We used a machine-learned model to estimate what the named method would give for every value below; these are not calculations or measurements. Some random noise has been added.

Evaluating the defect-defect binding energy for substitutional vanadium and a single B atom replacing Si side by side in Si (remark: all defects neutral) with ML-HSE06 gives 1.5 eV.
The ML-HSE06 value of the binding energy for the Sb_Si substitutional defect as a nearest neighbour of the Ru_i defect in SiGe, ordered as zinc blende (the real alloy is random) (remark: all defects neutral) is 0.54 eV.
We consider a cluster of one C substituted next to a vacancy in germanium with the H interstitial attached (remark: all defects neutral), for which the ML-HSE06 interstitial trapping energy is about 3.3 eV.
The ML-HSE06 pair binding energy (neutral charge states, negative if unbound) for interstitial Ru and the O-on-Si substitution on neighbouring sites in SiGe, ordered as zinc blende (the real alloy is random) is about 1.9 eV.
For the 1NN complex of an extra B atom between lattice sites with N on the Ge sublattice in germanium (remark: all defects neutral), we find the ML-HSE06 pairwise binding energy to be about 4.00 eV.
The table lists the ML-HSE06 neutral-state binding energy for the product of interstitial Co falling into a single vacancy in Si (Fd-3m) as 3.94 eV.
ML-HSE06 | the Nb interstitial added to a vacancy with three Se on neighbouring lattice sites in silicon (remark: all defects neutral) | binding energy of the added interstitial | 1.6 eV
Next is a vacancy with one B on neighbouring lattice sites in Si (Fd-3m) after capturing one C atom in an interstitial position, where ML-HSE06 puts the sequential binding energy (energy with which the preformed neutral cluster holds one further neutral interstitial) at 5.3 eV.
The ML-HSE06 prediction for the attachment energy (one extra neutral interstitial joining a neutral cluster, positive if bound) of an extra Hf atom between lattice sites bound to a vacancy whose nearest neighbours include four Te in silicon is 0.1 eV.
Q: What is the ML-HSE06 binding energy (energy released when two neutral defects form a neutral pair) for substitutional Na and a single Ti atom replacing Si in adjacent positions in the silicon lattice? A: about 2.10 eV.
The ML-HSE06 value of the full dissociation energy (cost of separating the cluster into a vacancy and individual dopants, all neutral) for a vacancy with one Sn and one C on neighbouring lattice sites in Ge (Fd-3m) is 0.72 eV.
Within the ML-HSE06 approximation, the pairing energy (isolated neutral defects minus neutral pair, positive if bound) for the 1NN complex of a single Ga atom replacing Si with Te occupying one Si site in silicon takes the value 2.1 eV.
We consider the nearest-neighbour pair of interstitial Li and Sc at an interstitial site in SiGe (F-43m) (remark: all defects neutral), for which the ML-HSE06 binding energy is 0.8 eV.
